Approximate values from a learned model for materials that may not exist

Task: estimate the ML model of a learned potential result for amorphous aluminum scandium titanium silicon oxide (Al0.65Sc0.25Ti0.06Si0.04O1.55).
Answer: specific mass 3.18 g/cc

Q: What does an ML model of a learned potential give for amorphous Ge14Sb9Si6Te63Se8?
A: The specific mass is 5.19 g/cc.